Estimates, from a fitted model

Table. ML-estimated atomic volume [Å³].
HgSbSO3F7 is 14.9
Sr2Mg5Si8Cl2O22 is 12.6
ErSi2Ag2 [I4/mmm, tetragonal] is 18.1
K4BaNb2S8 is 29
AgH6IO5 is 10.7
LiH5C9NO2 is 10.1
CsBe2AuO3F2 is 15.7
ordered ZnGe0.5Si0.5P2 is 19.5
Sc2GeB2Au5 is 15.5
Ba4FeGa2Se6F4 is 23
RbCaNbO4 is 16.8
Na2Cr7Bi4O28 is 14.1
La1.38Ba0.62NiO4.08 [I4/mmm, tetragonal] is 13.7
SrPb2N2O2 is 18.2
Zn3H2CSeO8 is 10.9
RbAs5PbO14 is 14.2